{"formula": "Ta₄B₃C₄", "sg": "P1̄, no. 2", "xc": "ML-r2SCAN", "total DOS at the Fermi energy [per eV per atom]": 0.199}
{"formula": "La₃Ge₃Bi", "sg": "Cmcm, no. 63", "xc": "ML-r2SCAN+rVV10", "total DOS at the Fermi energy [per eV per atom]": 0.467}